Approximate values: calculated results with some random noise added.

For the $\mathrm{Al_{Hf}}$-$\mathrm{Va_{O}}$ associate in monoclinic HfO$_2$ (No. 14), approximate DFT-HSE06 gives the E(+1/+2) - E$_{VBM}$ as 1.0 eV.
In the approximate DFT-r2SCAN description of Au migration by the vacancy mechanism in Ag (Fm-3m, fcc, on Ag's site, paired with a vacancy of Ag), the vacancy formation energy is about 0.80 eV.
The approximate PBE0 prediction for the association energy (($\mathrm{N_{O}}$-$\mathrm{Ta_{Zr}}$)$^{×}$ from $\mathrm{N_{O}}$′ + $\mathrm{Ta_{Zr}}^{•}$, positive means attraction) of the $\mathrm{N_{O}}$-$\mathrm{Ta_{Zr}}$ associate in monoclinic ZrO$_2$ (No. 14) is about 0.4 eV.
Within approximate DFT-r2SCAN, the upper bound on the 3D migration barrier for $\mathrm{Pd_{i}}$ migration in ordered ferroelectric Hf$_{0.5}$Zr$_{0.5}$O$_2$ (No. 7, neutral charge state) comes to 2.4 eV.
For W migration by the vacancy mechanism in HfO2 (P21/c, monoclinic, on Hf's site, paired with a vacancy of Hf, charge -2) (remark: The r2SCAN search in the smaller supercell gave a path whose top lies 0.2 eV above this path's highest saddle in that same cell), we find the approximate DFT-r2SCAN upper-bound migration energy E$_m$ parallel to the (1 0 0) plane to be about 4.26 eV.
Approximate DFT-HSE06 metastable E$_{CBM}$ - E(-2/-1) for the $\mathrm{Va_{Zn}}$-$\mathrm{Va_{Zn}}$ associate in wurtzite ZnO (No. 186) (remark: the host may rearrange around v_Zn–v_Zn(-1)): about 0.8 eV.
If you need the dopant segregation energy referenced to the bulk for sample 3 of silicon contacted by amorphous Zr$_{0.50}$Si$_{0.50}$ with the Si atom at site 3 of plane 1 (adjacent to 2 Zr and 4 Si) replaced by C, approximate r2SCAN (VASP, relaxed) gives 0.1 eV.
The approximate DFT-r2SCAN data give the association energy (($\mathrm{B_{Ga}}$-$\mathrm{Cu_{Ga}}$)′ from $\mathrm{B_{Ga}}^{×}$ + $\mathrm{Cu_{Ga}}$′, positive means attraction) for the $\mathrm{B_{Ga}}$-$\mathrm{Cu_{Ga}}$ associate in zinc-blende GaAs as 0.29 eV.
In approximate r2SCAN+rVV10 with HSE06 band edges, the barrier height for holes going from Al$_2$O$_3$ to LiBr associated with a monoclinic Al$_2$O$_3$(100)/cubic LiBr(110) junction is -0.27 eV.
The entry for silicon contacted by amorphous Ti$_{0.50}$Si$_{0.50}$ (sample 11) with In in place of Si at site 1 of plane 3 (4 neighboring Si atoms) records the approximate HSE06 (VASP, unrelaxed, spin orbit: False) dopant segregation energy referenced to the bulk as -1.0 eV.
Next is InAs0.625P0.375/In0.5625Ga0.4375As on InP(001), where approximate HSE06 with spin–orbit coupling puts the barrier height for holes going from InAs$_{0.625}$P$_{0.375}$ to In$_{0.5625}$Ga$_{0.4375}$As at about 0.05 eV.
Within the approximate DFT-r2SCAN approximation, the vacancy formation energy for vacancy-mediated Pd diffusion on the Au sublattice in fcc Au (No. 225) takes the value about 0.9 eV.
The value we adopt for the approximate DFT-r2SCAN upper bound on the 3D migration barrier of Pd migration by the interstitial mechanism in YOF (R-3m, rhombohedral, charge +2) (remark: In r2SCAN the search met a form with two or more host atoms on other elements' sites, 2.6 eV under the path's top; The r2SCAN search in 96 sites also met a path whose top is at only about 2.2 eV) is 3.77 eV.
The approximate DFT-r2SCAN value of the metastable E(+3/+4) - E$_{VBM}$ for the $\mathrm{Si_{Zn}}$-$\mathrm{Va_{O}}$ associate in wurtzite ZnO (No. 186) (remark: Si_Zn–v_O(+4) may not be converged) is 1.01 eV.
Question: For the WSTe/PtSe$_2$ vdW heterojunction, what is the barrier height for electrons going from PtSe$_2$ to WSTe in approximate r2SCAN+rVV10 with HSE06 band edges? Answer: about 1.00 eV.
